F-site O in orthorhombic CaF2 (Pnma, orthorhombic) was studied in ML-DFT-HSE06 (remark: further charges may be stable), where its (1-/0) level relative to the valence band maximum equals 4.32 eV.
Al on the Zn site in hexagonal AlLa3O7Zn (P6_3, hexagonal) was studied in ML-r2SCAN with HSE06 band edges (remark: further charges may be stable), where its (1-/0) level relative to the valence band maximum equals 4.38 eV.